Estimates, from a fitted model

# ML-estimated bandgap [eV]; ML-estimated volume per atom [Å³]; ML-estimated thermal conductivity [W/(m K)]
La<sub>2</sub>O<sub>2</sub>Se<sub>0.4</sub>Te<sub>0.6</sub> | 2.74 21.5 3.48
Dy<sub>4</sub>H<sub>12</sub>I<sub>4</sub>Se<sub>3</sub>N<sub>8</sub>O<sub>7</sub> | 2.97 16.02 1.19
Rb6SI4 | 3.42 45.2 0.70
PdBr<sub>3</sub> (R-3) | 1.15 27.2 1.63
beryllium arsenide | 1.33 14.31 16.2
Gd<sub>2</sub>ZrAg<sub>2</sub>SeS<sub>5</sub> | 1.62 22.3 0.76
MgHg<sub>2</sub>SO<sub>6</sub> | 3.70 13.52 1.88
AgAl<sub>0.1</sub>Ga<sub>0.9</sub>O<sub>2</sub> | 2.62 12.23 4.20
CaReH<sub>9</sub> | 3.81 9.06 2.55
TlNb<sub>3</sub>(SeO<sub>6</sub>)<sub>2</sub> | 3.21 14.88 1.43
Ge<sub>0.8</sub>Re<sub>0.2</sub>SSe | 1.54 25.7 1.81
Lu0.92La0.08Bi2ClO4 | 2.44 16.39 1.68
LiSb<sub>3</sub>SnS<sub>6</sub> | 1.54 23.7 0.84
CdAl4P4S | 2.36 21.2 10.5
Ni<sub>0.47</sub>Cu<sub>0.53</sub>Fe<sub>2</sub>O<sub>4</sub> | 1.69 10.45 5.6
SBi<sub>2</sub>Se<sub>2</sub> | 0.40 27.6 1.07